These calculated values have been blurred a little, so none is exact

Crystal, Symmetry, Case, Functional, Remark, Result
2H-tungsten disulfide, P6_3/mmc, Ta–H complex (Ta_W–H_i), approximate HSE06, -, binding energy Eb for EF = Ev + Eg/2 (energy released on pairing) 1.04 eV
zinc-blende GaAs, F-43m, As on Ga's site next to Te on As's site, approximate HSE06, -, binding energy Eb for As_Ga^{0} + Te_As^{+} ⇌ (As_Ga-Te_As)^{+} (energy released on pairing) 0.4 eV
Cu2O (cuprous oxide), Pn-3m, Cl–Zn complex (Cl_O–Zn_Cu), approximate HSE06, -, binding energy Eb for Cl_O^{+} + Zn_Cu^{0} ⇌ (Cl_O-Zn_Cu)^{+} (energy released on pairing) -0.02 eV
beta-gallium oxide, -, Al–Be complex (Al_Ga–Be_Ga), approximate HSE06, -, binding energy Eb for neutral pair from neutral constituents (energy released on pairing) 0.08 eV
zinc-blende SiGe, F-43m, "P on Ge's site next to a vacancy of Ge, an ordered alloy", approximate HSE06, P_Ge–v_Ge(+1) can rearrange into a lower defect; P_Ge–v_Ge can rearrange into a lower defect; v_Ge(0) can rearrange into a lower defect, "binding energy Eb for p-type limit, EF = Ev (energy released on pairing) 0.38 eV"
wurtzite gallium nitride, P6_3mc, Mn–vacancy complex (Mn_Ga–v_Ga), approximate HSE06, -, binding energy Eb for Mn_Ga^{0} + v_Ga^{0} ⇌ (Mn_Ga-v_Ga)^{0} (energy released on pairing) 0.84 eV
hexagonal lanthanum oxide, -, Ge–vacancy complex (Ge_La–v_La), approximate HSE06, the host may rearrange around Ge_La–v_La(0); Ge_La–v_La can rearrange into a lower defect, charge-state transition level (2-/0) referenced to the VBM 1.42 eV
rutile titanium dioxide, P4_2/mnm, "interstitial P diffusion, +5 charge state", approximate r2SCAN, "In r2SCAN a form with the displaced host atom further from the guest, or the host further rearranged, lies up to 0.5 eV below the lowest compact form", migration barrier along [0 0 1] 1.14 eV
ZrSiO4, I41/amd, "Hf migration by the interstitial mechanism, zircon-type, charge +2", approximate r2SCAN, "In r2SCAN a form with the displaced host atom further from the guest, or the host further rearranged, lies up to 0.1 eV below the lowest compact form", migration barrier along [0 0 1] 0.82 eV
HfZrO4, Pc, "Ta on Hf's site next to interstitial H, an ordered alloy", approximate HSE06, some electrons of Ta_Hf–H_i(-6) may be the host's own; Ta_Hf–H_i(-6) may not be converged; the host may rearrange around Ta_Hf–H_i(-6); Ta_Hf(-5) may not be converged, binding energy Eb for Ta_Hf^{5-} + H_i^{-} ⇌ (Ta_Hf-H_i)^{6-} (energy released on pairing) -0.23 eV
GeO2, P42/mnm, "Zn migration by the interstitial mechanism, rutile, charge +2", approximate r2SCAN, -, migration barrier along [0 0 1] 0.03 eV
beta-Si3N4, P63/m, Hf on Si's site next to a vacancy of Si, approximate HSE06, Hf_Si–v_Si(0) can rearrange into a lower defect; the host may rearrange around Hf_Si–v_Si(0); Hf_Si–v_Si can rearrange into a lower defect; v_Si can rearrange into a lower defect, binding energy Eb for neutral pair from neutral constituents (energy released on pairing) 1.87 eV
monoclinic ZrO2, P21/c, Ta on Zr's site next to Y on Zr's site, approximate HSE06, -, "binding energy Eb for n-type limit, EF = Ec (energy released on pairing) 0.28 eV"
h-boron nitride, P6_3/mmc, B–O complex (B_N–O_N), approximate HSE06, -, binding energy Eb for neutral pair from neutral constituents (energy released on pairing) 2.8 eV
monoclinic hafnium oxide, P2_1/c, "interstitial Fe diffusion, +3 charge state, unpaired electrons: 3", approximate r2SCAN, "If the spin changes on the way, to 5 unpaired electrons, the barrier in r2SCAN could be as low as 3.09 eV; If the spin changes on the way, to 5 unpaired electrons, the barrier in HSE06 could be as low as 2.86 eV", three-dimensional migration energy 3.17 eV
C, Fd-3m, O on C's site next to Sn on C's site, approximate HSE06, -, binding energy Eb for neutral pair from neutral constituents (energy released on pairing) 3.52 eV
3C-silicon carbide, F-43m, carbon–silicon divacancy (v_C–v_Si), approximate HSE06, v_Si can rearrange into a lower defect, binding energy Eb for neutral pair from neutral constituents (energy released on pairing) 3.94 eV
alpha-alumina, -, C–La complex (C_Al–La_Al), approximate HSE06, C_Al–La_Al(-3) has rearranged away from the named sites; the host may rearrange around C_Al(-3), binding energy Eb for C_Al^{3-} + La_Al^{0} ⇌ (C_Al-La_Al)^{3-} (energy released on pairing) 1.02 eV
rhombohedral perovskite lanthanum aluminate, -, vacancy–H complex (v_La–H_i), approximate HSE06, the host may rearrange around v_La–H_i(0), binding energy Eb for neutral pair from neutral constituents (energy released on pairing) 6.11 eV
bixbyite scandium oxide, Ia-3, "interstitial W diffusion, +6 charge state", approximate r2SCAN, "r2SCAN's barrier changed by -1.05 eV from the smaller supercell to the larger, so it may not be converged in the cell's size; In r2SCAN a form with the displaced host atom further from the guest, or the host further rearranged, lies up to 1.3 eV below the lowest compact form", three-dimensional migration energy 2.71 eV
rock salt magnesium oxide, Fm-3m, "interstitial Hf diffusion, +4 charge state", approximate HSE06, "1 of the search's elastic bands or relaxations gave no result, which could hide a lower path; r2SCAN's barrier changed by +1.18 eV from the smaller supercell to the larger, so it may not be converged in the cell's size; In r2SCAN another form that isn't compact lies up to 0.4 eV below the one that the barrier counts from", three-dimensional migration energy 4.26 eV
sphalerite-type cadmium telluride, -, In–vacancy complex (In_Cd–v_Te), approximate HSE06, -, binding energy Eb for In_Cd^{+} + v_Te^{0} ⇌ (In_Cd-v_Te)^{+} (energy released on pairing) 0.99 eV
zinc blende gallium phosphide, -, H in an interstitial position, approximate HSE06, -, charge-state transition level (-/+) referenced to the VBM 0.62 eV
Si2N2O (disilicon dinitride oxide), Cmc2_1, C–O complex (C_N–O_N), approximate HSE06, C_N–O_N(0) has rearranged away from the named sites, charge-state transition level (2-/0) referenced to the VBM 5 eV